Estimates for ideal, clean interfaces

1. Ce(001) on ZrO2(101) (tetragonal zirconia structure): surrogate r²SCAN+rVV10 (remark: this method failed a lab check: a work of adhesion's change between two substrates) work of separation 1.86 J/m²